Estimates from a network trained on simulations for materials that may not exist

an ML model of the study of adsorption in HSE06 (starting from r²SCAN's structures) run on (31-1) Sr₂TlSbO₆ surface (space group C2/m) finished: DFT-HSE06 adsorption energy of atomic hydrogen = -1.68 eV
an ML model of the study of adsorption in HSE06 (starting from r²SCAN+rVV10's structures) run on TlAgS2 (space group I-42d), (112) surface finished: CO adsorption energy (HSE06) = -0.15 eV
ML-DFT (r2SCAN) run on (010) Cu₁₅GaAl₇TaZr₃ surface (space group P2₁/m) finished: H₂O adsorption energy (r2SCAN) = -1.03 eV
an ML model of the study of adsorption in HSE06 (starting from r²SCAN's structures) run on (103) Ga₂BeS₄ surface (space group I-42m) finished: CO adsorption energy (HSE06) = -0.61 eV